formula & symmetry & case & functional & remark & result \\
\hline
Cu2SiS3 & Cmc21 & P on Si's site, in the growth that favours it most & ML-r2SCAN with HSE06 band edges & further charges may be stable & defect formation enthalpy with the Fermi energy at midgap 1.9 eV \\
B6 Hf1 O18 Sr7 & R-3, No. 148 & substitutional titanium on the hafnium site, at the chemical potential limit most favorable to the defect & ML-r2SCAN with HSE06 band edges & further charges may be stable & defect formation enthalpy with the Fermi energy at midgap 0.4 eV \\
Ge1 Te2 Tl1 & P2_1/c, No. 14 & substitutional samarium on the tellurium site, at the chemical potential limit most favorable to the defect & ML-r2SCAN+rVV10 with HSE06 band edges & further charges may be stable & defect formation enthalpy with the Fermi energy at midgap 2.2 eV \\
Sm3DyFe2N6 & I-4c2 & Dy on Fe's site, in the growth that favours it most & ML-r2SCAN with HSE06 band edges & further charges may be stable & defect formation enthalpy with the Fermi energy at midgap 2.1 eV \\
N2 O7 W1 & P1, No. 1 & oxygen monovacancy, at the chemical potential limit most favorable to the defect & ML-r2SCAN with HSE06 band edges & further charges may be stable & defect formation enthalpy with the Fermi energy at midgap 0.9 eV \\
Cd3BeSe4 & P-43m & Si on Se's site & an ML model of the study of a defect (r2SCAN+rVV10, against HSE06's band edges) & further charges may be stable & defect formation enthalpy at mid-gap EF under the growth conditions most favourable to the defect 2.7 eV \\
In3GaO6 & R-3 & Mn on Ga's site, in the growth that favours it most & ML-r2SCAN with HSE06 band edges & further charges may be stable & defect formation enthalpy with the Fermi energy at midgap -0.6 eV \\
Bi1 C3 Co1 O3 & I4_1/amd, No. 141 & substitutional lead on the bismuth site & an ML model of the study of a defect (r2SCAN+rVV10, against HSE06's band edges) & further charges may be stable & defect formation enthalpy at mid-gap EF under the growth conditions most favourable to the defect 0.7 eV \\